Within ML-r²SCAN+rVV10, Rh3CoTe8 (space group C2/m) is found to have an Im ε_inter at ħω = 1 eV of 25.0.
BaCaPd2Ga2 (space group P-3m1) was studied in ML-r2SCAN, where its Im ε_inter at ħω = 1 eV equals 23.2.
Within ML-r2SCAN, Nb3AlV2Os2C (space group P4/mbm) is found to have an Im ε_inter at ħω = 1 eV of 38.5.
Within ML-r2SCAN, Pt3Ge7 (space group Im-3m) is found to have an Im ε_inter at ħω = 1 eV of 41.3.
Ti2PtAu (space group P4mm) was studied in ML-r2SCAN, where its Im ε_inter at ħω = 1 eV equals 31.6.
NiIn3Te (space group P2_1/m) was studied in ML-r²SCAN+rVV10, where its Im ε_inter at ħω = 1 eV equals 31.4.
Ba2Sm4GaSi3 (space group P-4m2) was studied in ML-r2SCAN, where its Im ε_inter at ħω = 1 eV equals 21.3.
Sr3Be6Zn6P2Pd14 (space group Amm2) was studied in ML-r2SCAN, where its Im ε_inter at ħω = 1 eV equals 34.7.
Nb2MnCo3 (space group R-3m) was studied in ML-r2SCAN, where its Im ε_inter at ħω = 1 eV equals 53.5.
BaMgGa2Al2 (space group P-3m1) was studied in ML-r2SCAN, where its Im ε_inter at ħω = 1 eV equals 25.7.
Within ML-r2SCAN, Ti4MoIr (space group C2/m) is found to have an Im ε_inter at ħω = 1 eV of 36.8.
Hf6Zr6CrIn4Re (space group P3m1) was studied in ML-r2SCAN, where its Im ε_inter at ħω = 1 eV equals 38.2.
Within ML-r2SCAN, Mg2Ga3BPd6Pt9 (space group Fm-3m) is found to have an Im ε_inter at ħω = 1 eV of 41.3.
In2Au3P (space group Cm) was studied in ML-r2SCAN, where its Im ε_inter at ħω = 1 eV equals 42.7.
SrZr2Cu (space group P4mm) was studied in ML-r2SCAN, where its Im ε_inter at ħω = 1 eV equals 38.7.
Within ML-r2SCAN, LaPdSn3 (space group P2_1/m) is found to have an Im ε_inter at ħω = 1 eV of 36.5.
Within ML-r²SCAN+rVV10, Y8As3PTe3 (space group R-3m) is found to have an Im ε_inter at ħω = 1 eV of 11.0.
Within ML-r2SCAN, Na3VCoGe6Pd9 (space group P21/c) is found to have an Im ε_inter at ħω = 1 eV of 37.7.
RhMnCu4In2 (space group P4/mmm) was studied in ML-r2SCAN, where its Im ε_inter at ħω = 1 eV equals 24.6.
Within ML-r2SCAN, YCo10Ge3B4 (space group Ibam) is found to have an Im ε_inter at ħω = 1 eV of 38.1.
Mn2Co4BiPb (space group Fm-3m) was studied in ML-r2SCAN, where its Im ε_inter at ħω = 1 eV equals 10.7.
La3Rh2Zn4 (space group C2/m) was studied in ML-r2SCAN, where its Im ε_inter at ħω = 1 eV equals 40.1.
Within ML-r2SCAN, AgNi2Se4 (space group Fd-3m) is found to have an Im ε_inter at ħω = 1 eV of 22.5.
Within ML-r2SCAN, Sc4AgFe12 (space group Im-3m) is found to have an Im ε_inter at ħω = 1 eV of 43.1.